Values estimated by a neural network

[ML-r2SCAN] barium copper zinc fluoride (BaCuZnF7) [P21/c], point defect V_Ba (q = 0), at the Ba-rich extreme: ΔE_f = 14.03 eV
[ML-r2SCAN+rVV10] LaYCdSe4 [Imma], neutral Se vacancy, Se-rich: ΔE_f = 3.24 eV
[ML-r2SCAN] cerium tantalum oxide (CeTaO3) [Pnma], point defect V_O (q = 0), at the O-rich extreme: ΔE_f = 6.33 eV
[ML-r2SCAN] BaP2B4O12 [C2/c], point defect V_O (q = 0), at the O-rich extreme: ΔE_f = 4.44 eV
[ML-r2SCAN+U] VSbO4 [Cmmm], point defect v_O (q = 0), at the O-rich extreme: ΔE_f = 4.00 eV
[ML-r2SCAN] Ca2ScAsO6 [Fm-3m], point defect V_O (q = 0), at the O-rich extreme: ΔE_f = 4.36 eV
[ML-r2SCAN] KHO [I4/mmm], neutral O vacancy, O-rich: ΔE_f = 4.07 eV
[ML-r2SCAN] cesium iron sulfide (CsFeS2) [Immm], point defect V_S (q = 0), at the S-rich extreme: ΔE_f = 2.66 eV
[ML-r2SCAN] YSO4 [C2/c], point defect V_S (q = 0), at the S-rich extreme: ΔE_f = 2.48 eV
[ML-r2SCAN+rVV10] Sc3AsSe6 [P63/mcm], point defect V_Se (q = 0), at the Se-rich extreme: ΔE_f = 1.80 eV
[ML-r2SCAN] copper nickel platinum oxide (CuNiPtO4) [P3m1], point defect V_O (q = 0), at the O-rich extreme: ΔE_f = 2.01 eV
[ML-r2SCAN] ruthenium aluminum silicide (Ru2Al3Si3) [P21/c], point defect V_Si (q = 0), at the Si-rich extreme: ΔE_f = 1.27 eV
[ML-r2SCAN] ordered Ga0.25In0.75N [P-43m], point defect V_Ga (q = 0), at the Ga-rich extreme: ΔE_f = 6.68 eV
[ML-r2SCAN] vanadium copper carbide (V5Cu2C3) [R-3m], point defect v_Cu (q = 0), at the Cu-rich extreme: ΔE_f = 1.17 eV
[ML-r2SCAN+rVV10] zirconium tantalum titanium selenide (Zr2TaTiSe8) [P-421m], point defect V_Zr (q = 0), at the Zr-rich extreme: ΔE_f = 5.31 eV
[ML-r2SCAN] rubidium zinc oxide (Rb2Zn3O4) [C2/c], point defect V_Zn (q = 0), at the Zn-rich extreme: ΔE_f = 4.94 eV